Surrogate-model predictions

ML-estimated r2SCAN+rVV10 predicts that Fm-3m NaF(100) on P-3m1 SnS2(0001) has a separation work of 0.26 J m⁻². ML-estimated r2SCAN+rVV10 predicts that the Si-terminated W₅Si₃ (110)/La (001) interface (remark: this method has passed no lab check, and failed one on pairs that react) has an ideal work of separation (W_sep) of 2.71 J m⁻². ML-estimated r2SCAN+rVV10 predicts that P6/mmm TaB2(10-11) on P6/mmm HfB2(10-11) has a separation work of 5.65 J m⁻². ML-estimated r2SCAN+rVV10 predicts that P-6m2 ZrTe(10-11) on P4/mbm YB4(100) has a separation work of 2.47 J m⁻². ML-estimated r2SCAN+rVV10 predicts that cubic Al (111) on W (110) [Pm3̄n] has a separation work of 4.33 J m⁻². ML-estimated r2SCAN+rVV10 gives hexagonal AuSn (0001) on orthorhombic TlI (001) (remark: this method failed a lab check: work of separation) a separation work of 0.71 J m⁻². ML-estimated r2SCAN+rVV10 predicts that cubic NbN (100) on tetragonal TiSb₂ (101) has a separation work of 1.4 J m⁻². ML-estimated r2SCAN+rVV10 gives orthorhombic Li₂PdO₂ (001) on trigonal CaI₂ (0001) a separation work of 0.23 J m⁻². ML-estimated r2SCAN+rVV10 predicts that P63mc Ru7B3(0001) on Pmmn RuB2(001) has a separation work of 4.23 J m⁻². ML-estimated r2SCAN+rVV10 gives Pmn21 Cu2CdSiSe4(010) on P42/mnm SnO2(110) a separation work of 0.79 J m⁻². ML-estimated r2SCAN+rVV10 predicts that cubic ScNi₂ (100) on hexagonal AuSn (101̄1) has a separation work of 2.94 J m⁻². ML-estimated r2SCAN+rVV10 predicts that cubic Mo₃Al₂C (110) on cubic Ca₃SnO (110) (remark: this method failed a lab check: work of separation) has a separation work of 1.83 J m⁻². ML-estimated r2SCAN+rVV10 gives hexagonal TiB₂ (0001) on cubic Ti₃AlN (110) a separation work of 6.6 J m⁻². ML-estimated r2SCAN+rVV10 predicts that tetragonal BaTiO₃ (100) on tetragonal Cs₂HgO₂ (001) has a separation work of 0.42 J m⁻². ML-estimated r2SCAN+rVV10 gives tetragonal Sn (100) on monoclinic BiSe₂ (100) (remark: this method failed a lab check: work of separation) a separation work of 0.81 J m⁻². ML-estimated r2SCAN+rVV10 gives tetragonal Pt₂Si (100) on hexagonal PdTe (101̄0) a separation work of 1.46 J m⁻². ML-estimated r2SCAN+rVV10 gives cubic LiF (100) on tetragonal PdS (001) a separation work of 0.35 J m⁻². ML-estimated r2SCAN+rVV10 gives orthorhombic ScSi (111) on monoclinic Cu₂SiSe₃ (010) (remark: this method failed a lab check: work of separation) a separation work of 1.52 J m⁻². ML-estimated r2SCAN+rVV10 predicts that tetragonal CrO₂ (110) on hexagonal Zr₂N₂S (0001) (remark: this method failed a lab check: work of separation) has a separation work of 1.27 J m⁻². ML-estimated r2SCAN+rVV10 gives TiO₂ (100) [P4₂/mnm] on orthorhombic K₂Se₃ (110) a separation work of 0.35 J m⁻². ML-estimated r2SCAN+rVV10 gives rhombohedral GaGeTe (0001) on hexagonal LaSeF (0001) a separation work of 0.41 J m⁻². ML-estimated r2SCAN+rVV10 predicts that P63/mmc Co(0001) on P-62m CaAgAs(0001) (remark: this method failed a lab check: work of separation) has a separation work of 1.22 J m⁻². ML-estimated r2SCAN+rVV10 gives Pnma SrHfO3(101) on Ibam SiS2(010) a separation work of 0.42 J m⁻². ML-estimated r2SCAN+rVV10 predicts that tetragonal HgCdTe₂ (001) [zincblende (100)] on trigonal SrMg₂Bi₂ (101̄1) has a separation work of 0.55 J m⁻².